# Machine-learning estimates for possibly hypothetical materials (not calculations)

ML-r²SCAN run on Hf9Al3Fe4Co4 [P4mm] finished: bulk modulus = 148 GPa
ML-r2SCAN with HSE06 band edges run on cubic RuSi [P2_13], Al_Si center, in the growth that favours it most (remark: further charges may be stable) finished: formation energy with Fermi level in mid gap = 0.40 eV
ML-r2SCAN+rVV10 run on monoclinic LaTe2PSe4 [P2_1/c] finished: formation energy = -0.72 eV per atom
ML-r2SCAN+rVV10 run on Td-WTe2/single-layer antimonene junction finished: unrelaxed work of separation = 0.23 J/m²